Estimates, from a fitted model

For each compound: ML-estimated stiffness coefficient C44 [gigapascals]; ML-estimated formation enthalpy [eV/atom]; ML-estimated polycrystalline bulk modulus [GPa]
Rb₆BiTe₃Cl₂₁ is 8.1 -1.37 15
TbGd₃Mn₆Si₆C₂ is 88 -0.61 130
Mo₀.₁₆Cu₀.₈₄ is 60 0.12 160
YPd is 33.5 -0.86 90
cubic Ti₀.₇₈V₀.₂₂ (Im-3m) is 41.6 0.01 100
GdO₁₃ is 7.5 -0.51 20
cubic W₃Sn (Pm-3n) is 98 0.18 260
SmV₆Sn₆ is 76 -0.27 120